Machine-learning estimates, not calculations

Q: What does ML-estimated HSE06 give for O on N's site next to interstitial Na in wurtzite AlN (P63mc)?
A: The pairing energy (Fermi energy at the valence band edge, positive means attraction) is -0.67 eV.

Q: What does ML-predicted HSE06 give for Sn on Y's site next to Ta on Y's site in cubic Y2O3 (Ia-3)?
A: The pairing energy (Sn_Y⁻¹ + Ta_Y⁺¹ ⇌ (Sn_Y–Ta_Y)⁰, positive means attraction) is 0.74 eV.

Q: What does surrogate HSE06 give for an Y dopant on a Ga site neighboring a F dopant on an O site in β-gallium(III) oxide?
A: The pairing energy (F_O⁺¹ + Y_Ga⁰ ⇌ (F_O–Y_Ga)⁺¹, positive means attraction) is 0.16 eV.

Q: What does surrogate HSE06 give for a H interstitial defect neighboring a Mo dopant on a Ga site in GaN (gallium(III) nitride)?
A: The pairing energy (Mo_Ga⁺³ + H_i⁺¹ ⇌ (Mo_Ga–H_i)⁺⁴, positive means attraction) is -1.26 eV.

Q: What does ML-predicted HSE06 give for a Fe dopant on a La site neighboring an As dopant on an Al site in rhombohedral LAO?
A: The pairing energy (As_Al⁺² + Fe_La⁺¹ ⇌ (As_Al–Fe_La)⁺³, positive means attraction) is 0.02 eV.

Q: What does estimated HSE06 give for a vanadium interstitial defect neighboring a Li interstitial defect in ZnO (zinc(II) oxide)?
A: The pairing energy (Li_i⁺¹ + vanadium_i⁺² ⇌ (Li_i–vanadium_i)⁺³, positive means attraction) is -0.79 eV.

Task: estimate the surrogate HSE06 result for a vanadium dopant on a Si site neighboring an I dopant on a C site in 4H-silicon carbide (P63mc, no. 186).
Answer: pairing energy (I_C⁺² + vanadium_Si⁻¹ ⇌ (I_C–vanadium_Si)⁺¹, positive means attraction) 2.19 eV

Task: estimate the ML-HSE06 result for a Fe interstitial defect neighboring a F dopant on an O site in monoclinic hafnia (P21/c, no. 14).
Answer: pairing energy (Fermi energy at mid-gap, positive means attraction) -0.17 eV

Q: What does estimated HSE06 give for a vanadium interstitial defect neighboring a Hf dopant on a Ge site in alpha-quartz germania (P3121, no. 152)?
A: The pairing energy (Hf_Ge⁰ + vanadium_i⁰ ⇌ (Hf_Ge–vanadium_i)⁰, positive means attraction) is 0.52 eV.

Q: What does estimated HSE06 give for interstitial H next to interstitial vanadium (V, which isn't a vacancy) in β-Si3N4 (P63/m)?
A: The pairing energy (H_i⁺¹ + vanadium_i⁰ ⇌ (H_i–vanadium_i)⁺¹, positive means attraction) is 1.94 eV.

Q: What does ML-HSE06 give for a Li interstitial defect neighboring a S dopant on a P site in InP (indium(III) phosphide)?
A: The pairing energy (S_P⁺¹ + Li_i⁺¹ + 2 e⁻ ⇌ (S_P–Li_i)⁰, positive means attraction) is -0.44 eV.

Q: What does estimated HSE06 give for a Mn dopant on an In site neighboring a Be dopant on an In site in InGaZnO4 (IGZO) (P2/m, no. 10) (an ordered alloy)?
A: The pairing energy (Be_In⁰ + Mn_In⁺¹ ⇌ (Be_In–Mn_In)⁺¹, positive means attraction) is 0.48 eV.

Task: estimate the surrogate HSE06 result for a substitutional Sn dopant neighboring a substitutional Be dopant in Ge (germanium).
Answer: pairing energy (Be_Ge⁻² + Sn_Ge⁰ ⇌ (Be_Ge–Sn_Ge)⁻², positive means attraction) 0.01 eV

Q: What does surrogate HSE06 give for a F interstitial defect neighboring a Ti dopant on a Hf site in ordered Hf0.5Zr0.5O2 (Pc, no. 7) (an ordered alloy)?
A: The pairing energy (Ti_Hf⁰ + F_i⁰ ⇌ (Ti_Hf–F_i)⁰, positive means attraction) is 0.23 eV.

Q: What does ML-HSE06 give for a Ga self-interstitial neighboring a Hf dopant on a Ga site in GaAs (gallium(III) arsenide)?
A: The pairing energy (Hf_Ga⁺¹ + Ga_i⁺¹ + 2 e⁻ ⇌ (Hf_Ga–Ga_i)⁰, positive means attraction) is 0.41 eV.

Task: estimate the ML-predicted HSE06 result for a Zn dopant on a Si site neighboring a Cd dopant on a Si site in quartz (silicon dioxide) (P3221, no. 154).
Answer: pairing energy (Cd_Si⁻¹ + Zn_Si⁻¹ ⇌ (Cd_Si–Zn_Si)⁻², positive means attraction) 0.33 eV

Q: What does ML-predicted HSE06 give for Lu on Si's site next to a vacancy of Si in diamond cubic Si (Fd-3m)?
A: The pairing energy (Lu_Si⁰ + V_Si⁰ ⇌ (Lu_Si–V_Si)⁰, positive means attraction) is 3.06 eV.

Q: What does ML-estimated HSE06 give for N on O's site next to Zr on Si's site in Si2N2O (Cmc21)?
A: The pairing energy (N_O⁺¹ + Zr_Si⁰ + h⁺ ⇌ (N_O–Zr_Si)⁺², positive means attraction) is 1.03 eV.

Task: estimate the ML-HSE06 result for Zr on Al's site next to interstitial Ni in α-Al2O3 (R-3c).
Answer: pairing energy (Zr_Al⁺¹ + Ni_i⁺³ ⇌ (Zr_Al–Ni_i)⁺⁴, positive means attraction) -1.38 eV

Task: estimate the ML-predicted HSE06 result for Ba on Zr's site next to Cl on O's site in monoclinic ZrO2 (P21/c).
Answer: pairing energy (Fermi energy at mid-gap, positive means attraction) 1.1 eV

Task: estimate the ML-estimated HSE06 result for antisite Se on the W sublattice neighboring a Nb dopant on a W site in 2H-tungsten diselenide.
Answer: pairing energy (neutral pair from neutral constituents, positive means attraction) 0.21 eV

Task: estimate the ML-HSE06 result for a F interstitial defect neighboring a Se dopant on a N site in h-boron nitride.
Answer: pairing energy (Fermi energy at the valence band edge, positive means attraction) -0.5 eV

Q: What does ML-HSE06 give for a Zr dopant on a Be site neighboring a Mo dopant on a Be site in alpha-beryllia?
A: The pairing energy (Mo_Be⁻² + Zr_Be⁰ ⇌ (Mo_Be–Zr_Be)⁻², positive means attraction) is 2.29 eV.

Task: estimate the ML-predicted HSE06 result for N on C's site next to interstitial Co in C (Fd-3m).
Answer: pairing energy (N_C⁻¹ + Co_i⁰ ⇌ (N_C–Co_i)⁻¹, positive means attraction) 2.36 eV

Task: estimate the ML-predicted HSE06 result for a Sc dopant on a Ga site neighboring a Br dopant on an As site in CuAu-I ordered In0.5Ga0.5As (an ordered alloy).
Answer: pairing energy (Br_As⁺² + Sc_Ga⁰ ⇌ (Br_As–Sc_Ga)⁺², positive means attraction) 0.19 eV

Task: estimate the estimated HSE06 result for a Sb dopant on a Sn site neighboring a B dopant on a Sn site in rutile stannic oxide (P42/mnm, no. 136).
Answer: pairing energy (Fermi energy at the valence band edge, positive means attraction) -0.13 eV

Task: estimate the ML-estimated HSE06 result for Ca on F's site next to Ti on Ca's site in CaF2 (Fm-3m).
Answer: pairing energy (neutral pair from neutral constituents, positive means attraction) 2.68 eV

Task: estimate the ML-estimated HSE06 result for Be on In's site next to Y on In's site in bixbyite In2O3 (Ia-3).
Answer: pairing energy (Be_In⁻¹ + Y_In⁰ ⇌ (Be_In–Y_In)⁻¹, positive means attraction) 0.19 eV